# Surrogate-model predictions for materials that may not exist (not simulated directly)

ML-HSE06 with spin–orbit coupling run on In0.4375Ga0.5625As/GaP on GaAs(001) (remark: this method failed a lab check) finished: conduction band lineup (GaP measured from In₀.₄₃₇₅Ga₀.₅₆₂₅As) = 0.4 eV
ML-r2SCAN run on Nb19Ge5 (P-3) finished: estimated energy band gap = 0.0 eV